Estimated by a model fitted to DFT

With surrogate HSE06, we obtain for the As_O-Sn_Hf pair in monoclinic HfO2 (remark: shallow levels aren't counted) a +7/+5 thermodynamic level (from VBM) of 0.69 eV.
With ML-predicted HSE06, we obtain for a complex of the beryllium interstitial and the vanadium interstitial in θ-alumina (remark: shallow levels aren't counted) a (+2/+1) level relative to the valence band maximum of 4.25 eV.
Calculations on the O vacancy beside a Lu atom occupying a Zr site in Hf0.5Zr0.5O2 in hafnia's polar orthorhombic form, with Hf and Zr in alternate (001) planes with ML-HSE06 (remark: shallow levels aren't counted) yield a transition level above valence band (0/-1) of 4.31 eV.